ML-r²SCAN shifted to the HSE06 gap with spin–orbit coupling gives AlAu3S6 (No. 36) a refractive-index anisotropy at 589 nm of 1.0.
ML-r²SCAN+rVV10 gives Sn(100) in contact with La-terminated La2SiO5(010) (remark: this method failed a lab check) a Young–Dupré contact angle of 89 deg.
ML-r2SCAN predicts that SrRhAl4Si2 (P4/mmm) has a transverse elastic wave velocity vt of 3.8 km/s.
ML-r2SCAN gives ordered Na0.5Li0.5MnVO4 (No. 1) (at 300 K) a heat-capacity-weighted anharmonic phonon linewidth as a percentage of frequency of 4.5.
ML-r2SCAN predicts that TiSc8Si7 (No. 8) has a cohesive energy per atom of 5.2 eV per atom.
ML-HSE06 gives Cu2Bi4O7 (No. 12) a predicted band gap with SOC of 1.9 eV.
ML-r²SCAN+rVV10 shifted to the HSE06 gap predicts that KF (Cmcm) has a coefficient of direct absorption for 589 nm light of 0 per μm.
ML-r2SCAN gives OsAcH5 (No. 63) an n-type DOS effective mass of 2.0 m_e.